{"formula": "a-Sb–Te–Se (25 at.% Sb, 17 at.% Te and 58 at.% Se)", "xc": "an ML model of a learned potential", "mass density ρ_m [g/cm^3]": 5.22}
{"formula": "monolayer SnO in contact with Ca2N", "xc": "ML-r²SCAN+rVV10 with HSE06 band edges", "remark": "this method failed a lab check", "n-type SBH [eV]": 1.60}
{"formula": "AlNiKF6", "sg": "Imma, orthorhombic", "xc": "ML-r²SCAN+U", "bulk modulus B_0 [GPa]": 68}
{"formula": "I in Rh at 600 K", "xc": "ML-r²SCAN", "free energy change per solute atom on segregation from the bulk to grain boundaries [eV]": -1.32}
{"formula": "CrTiN2(1 0 0) surface", "sg": "Pmm2, orthorhombic", "xc": "ML-r²SCAN", "work function Φ [eV]": 3.81}
{"formula": "TaFeGe", "sg": "F-43m", "case": "(110) surface", "xc": "ML-r²SCAN", "surface energy [J/m²]": 2.24}
{"formula": "a-Ti–Sn–Se (21 at.% Ti, 7 at.% Sn and 72 at.% Se)", "xc": "ML-r²SCAN+rVV10", "remark": "a learned potential made the glass", "energy of formation ΔE_f [eV/atom]": -0.60}
{"formula": "P63/mmc Zr3Al3C5(0001) on P63/mmc MoTe2(0001)", "xc": "ML-r²SCAN+rVV10", "remark": "this method failed a lab check", "ideal work of separation (W_sep) [J/m²]": 1.09}
{"formula": "LaCrO3", "sg": "Pnma", "case": "(210) surface, from the bulk band edges", "xc": "ML-HSE", "E_vac − E_VBM [eV]": 6.15}
{"formula": "BiInO3–KNbO3 heterointerface, coherently strained to (001)-oriented NdScO3", "xc": "an ML model of a dielectric-dependent hybrid with spin–orbit coupling", "remark": "this method failed a lab check", "hole barrier from BiInO3 into KNbO3 [eV]": 0.56}
{"formula": "SiOSe(1 1 0) surface", "sg": "P213, cubic", "case": "from the bulk band edges", "xc": "ML-HSE", "E_vac − E_VBM [eV]": 7.50}
{"formula": "bilayer of SiH", "xc": "ML-r²SCAN+rVV10", "remark": "this method failed a lab check", "work of adhesion (W_ad) [J/m²]": 0.155}